a film of RuO₂(101) on Bi₂Se₃(0001) was studied in ML-r²SCAN+rVV10 with HSE06 band edges (remark: this method failed a lab check), where its electron barrier equals -0.6 eV. P63/mmc Zr(10-11) on Fm-3m Cs2ZrCl6(100) was studied in ML-r²SCAN+rVV10 with HSE06 band edges (remark: this method failed a lab check), where its electron barrier equals 0.6 eV. Within ML-r²SCAN+rVV10 with HSE06 band edges, a film of Cu(111) on KNdTe₂(101̄1), fit 2 (remark: this method failed a lab check; 4f levels left out) is found to have an electron barrier of 0.5 eV. Within ML-r²SCAN+rVV10 with HSE06 band edges, a film of Cu(111) on GaO₂H(100) (remark: this method failed a lab check) is found to have an electron barrier of 1.0 eV. Within ML-r²SCAN+rVV10 with HSE06 band edges, a film of Ti₂N(111) on Ge(110) (remark: this method failed a lab check) is found to have an electron barrier of 0.6 eV. Pm-3m TbHg(111) on P-3m1 ZnO2H2(0001) was studied in ML-r²SCAN+rVV10 with HSE06 band edges (remark: this method failed a lab check; 4f levels left out), where its electron barrier equals 0.4 eV. a film of Zr₃Al₃C₅(0001) on SrIn₂P₂(0001) was studied in ML-r²SCAN+rVV10 with HSE06 band edges (remark: this method failed a lab check), where its electron barrier equals 1.0 eV. Within ML-r²SCAN+rVV10 with HSE06 band edges, a film of SmRh(110) on ZnSiN₂(010) (remark: this method failed a lab check; 4f levels left out) is found to have an electron barrier of 2.3 eV. a film of CoAl(110) on trigonal SiO₂(011̄1) was studied in ML-r²SCAN+rVV10 with HSE06 band edges (remark: this method failed a lab check), where its electron barrier equals 3.5 eV. a film of MnAs(101̄0) on rhombohedral LaAlO₃(011̄2), fit 3 was studied in ML-r²SCAN+rVV10 with HSE06 band edges (remark: this method failed a lab check), where its electron barrier equals 2.3 eV. Within ML-r²SCAN+rVV10 with HSE06 band edges, a film of TaO₂(110) on orthorhombic SrZrO₃(001) (remark: this method failed a lab check) is found to have an electron barrier of 0.9 eV. I41md TaP(001) on Fm-3m SrSe(100) was studied in ML-r²SCAN+rVV10 with HSE06 band edges (remark: this method failed a lab check), where its electron barrier equals 0.2 eV. Within ML-r²SCAN+rVV10 with HSE06 band edges, a film of FeCo(110) on ZnF₂(101) (remark: this method failed a lab check) is found to have an electron barrier of 1.8 eV. Within ML-r²SCAN+rVV10 with HSE06 band edges, a film of Co₂FeAl(100) on CaO(100) (remark: this method failed a lab check) is found to have an electron barrier of 1.7 eV. Within ML-r²SCAN+rVV10 with HSE06 band edges, P63/mcm Zr5Al3C(10-10) on P42/mnm MgF2(101) (remark: this method failed a lab check) is found to have an electron barrier of 2.8 eV. Within ML-r²SCAN+rVV10 with HSE06 band edges, a film of ThSe(100) on AlGa₃N₄(010) [wurtzite (11-20)] (remark: this method failed a lab check) is found to have an electron barrier of 1.1 eV. Within ML-r²SCAN+rVV10 with HSE06 band edges, a film of TaC(100) on Ga₂AsP(100) [zincblende (110)] (remark: this method failed a lab check) is found to have an electron barrier of 1.2 eV. a film of Pt(100) on NaMgAs(001) was studied in ML-r²SCAN+rVV10 with HSE06 band edges (remark: this method failed a lab check), where its electron barrier equals 0.3 eV. a film of hexagonal YSi₂(101̄0) on RbF(100) was studied in ML-r²SCAN+rVV10 with HSE06 band edges (remark: this method failed a lab check), where its electron barrier equals 2.3 eV. a film of ScSi(001) on PbTe(111) was studied in ML-r²SCAN+rVV10 with HSE06 band edges (remark: this method failed a lab check), where its electron barrier equals -0.4 eV. Within ML-r²SCAN+rVV10 with HSE06 band edges, Fm-3m Au(111) on P63mc AlN(11-20) (remark: this method failed a lab check) is found to have an electron barrier of 3.1 eV. a film of WTe₂(001) on ZnFe₂O₄(110) was studied in ML-r²SCAN+rVV10 with HSE06 band edges (remark: this method failed a lab check), where its electron barrier equals 0.9 eV. Fm-3m TiC(100) on R-3m NaInSe2(10-14) was studied in ML-r²SCAN+rVV10 with HSE06 band edges (remark: this method failed a lab check), where its electron barrier equals 0.6 eV. Within ML-r²SCAN+rVV10 with HSE06 band edges, a film of Al(110) on Ag₂BaSnSe₄(010) (remark: this method failed a lab check) is found to have an electron barrier of 0.7 eV. Within ML-r²SCAN+rVV10 with HSE06 band edges, P4/mmm TiAl(101) on Pm-3m Rb3AuO(110) (remark: this method failed a lab check) is found to have an electron barrier of 0.7 eV. Within ML-r²SCAN+rVV10 with HSE06 band edges, a film of YB₁₂(111) on SrO(100), fit 2 (remark: this method failed a lab check) is found to have an electron barrier of 1.7 eV. P-6m2 LiPd(0001) on P63mc AlN(0001)A, fit 2 was studied in ML-r²SCAN+rVV10 with HSE06 band edges (remark: this method failed a lab check), where its electron barrier equals 3.1 eV. Within ML-r²SCAN+rVV10 with HSE06 band edges, a film of ZrS(001) on ScPtSb(110) (remark: this method failed a lab check) is found to have an electron barrier of 0.9 eV. Within ML-r²SCAN+rVV10 with HSE06 band edges, a film of hexagonal Co(101̄0) on SrCN₂(011̄2) (remark: this method failed a lab check) is found to have an electron barrier of 1.9 eV. Within ML-r²SCAN+rVV10 with HSE06 band edges, a film of CuS₂(100) on HgZrO₃(001) [Pbam] (remark: this method failed a lab check) is found to have an electron barrier of 1.5 eV. a film of NiS(101̄1) on AlP(110) was studied in ML-r²SCAN+rVV10 with HSE06 band edges (remark: this method failed a lab check), where its electron barrier equals 0.9 eV. Within ML-r²SCAN+rVV10 with HSE06 band edges, a film of CuAu₃(100) on hexagonal MoTe₂(0001) (remark: this method failed a lab check) is found to have an electron barrier of 0.4 eV.